# Properties predicted by machine learning for real and hypothetical materials (not calculations)

Crystal  Space group  Method  Atomization energy per atom with SOC [eV atom⁻¹]
Mn4GaSnRh18  P2/m  ML-DFT-r2SCAN  4.96